Approximate values: calculated results with some random noise added.

The conduction band offset E_c(LaInO3) − E_c(Sr0.5Pb0.5SnO3) for a Pb0.5Sr0.5SnO3/LaInO3 heterostructure, (001) orientation, at the in-plane lattice constant of LaInO3 (remark: this method failed a lab check: barrier for electrons), according to approximate dielectric-dependent hybrid with spin–orbit coupling, is about 1.5 eV.
In approximate HSE06 with spin–orbit coupling, the conduction band offset E_c(GaN) − E_c(Al0.1875Ga0.8125N) associated with a Ga0.8125Al0.1875N/GaN heterostructure, (0001) orientation, at the in-plane lattice constant of ZnO is -0.04 eV.
Question: For a Ga0.9375Al0.0625As/GaP0.125As0.875 heterostructure, (001) orientation, at the in-plane lattice constant of GaAs, what is the conduction band offset E_c(GaAs0.875P0.125) − E_c(Al0.0625Ga0.9375As) in approximate HSE06 with spin–orbit coupling? Answer: 0.1 eV.
As for a Cd0.8125Zn0.1875S/ZnTe0.3125Se0.6875 heterostructure, (001) orientation, at the in-plane lattice constant of Zn0.1875Cd0.8125S, the conduction band offset E_c(ZnSe0.6875Te0.3125) − E_c(Zn0.1875Cd0.8125S) with approximate HSE06 with spin–orbit coupling comes out at about 0.7 eV.
For a system consisting of a Ge0.71875Si0.28125/Sn0.09375Si0.90625 heterostructure, (001) orientation, at the in-plane lattice constant of Si0.5Ge0.5, the approximate HSE06 with spin–orbit coupling conduction band offset E_c(Si0.90625Sn0.09375) − E_c(Si0.28125Ge0.71875) is about -0.37 eV.
If you need the conduction band offset E_c(Al0.4375Ga0.5625N) − E_c(Al0.6875Ga0.3125N) for Al0.6875Ga0.3125N/Al0.4375Ga0.5625N on AlN(0001), approximate HSE06 with spin–orbit coupling gives 0.06 eV.
Result for Hg0.625Zn0.375S0.1875Se0.8125/Hg0.0625Zn0.875Cd0.0625Se0.4375Te0.5625 on InP(001), approximate HSE06 with spin–orbit coupling level, conduction band offset E_c(Hg0.0625Zn0.875Cd0.0625Se0.4375Te0.5625) − E_c(Hg0.625Zn0.375S0.1875Se0.8125): about 1.29 eV.
Approximate HSE06 with spin–orbit coupling predicts the conduction band offset E_c(Al0.1875Ga0.8125Sb) − E_c(In0.25Ga0.75As0.3125Sb0.6875) for an In0.25Ga0.75As0.3125Sb0.6875/Ga0.8125Al0.1875Sb heterostructure, (001) orientation, at the in-plane lattice constant of GaSb to be 0.47 eV.
Turning to a Cd0.6875Hg0.3125S/ZnTe0.75S0.25 heterostructure, (001) orientation, at the in-plane lattice constant of InP, the approximate HSE06 with spin–orbit coupling conduction band offset E_c(ZnS0.25Te0.75) − E_c(Hg0.3125Cd0.6875S) amounts to 0.99 eV.
We consider a Si/Ge0.75Si0.25 heterostructure, (110) orientation, at the in-plane lattice constant of Ge, for which the approximate HSE06 with spin–orbit coupling conduction band offset E_c(Si0.25Ge0.75) − E_c(Si) is 0.3 eV.
The conduction band offset E_c(In0.8125Al0.1875As) − E_c(Hg0.1875Cd0.8125S0.5Se0.5) that approximate HSE06 with spin–orbit coupling assigns to a Hg0.1875Cd0.8125S0.5Se0.5/Al0.1875In0.8125As heterostructure, (110) orientation, at the in-plane lattice constant of In0.8125Al0.1875As (remark: this method failed a lab check: barrier for electrons) is 0.21 eV.
Method: approximate HSE06 with spin–orbit coupling; property: conduction band offset E_c(In0.3125Ga0.6875As) − E_c(GaAs0.25Sb0.75); structure: a GaSb0.75As0.25/Ga0.6875In0.3125As heterostructure, (001) orientation, at the in-plane lattice constant of InP; value: about -0.44 eV.
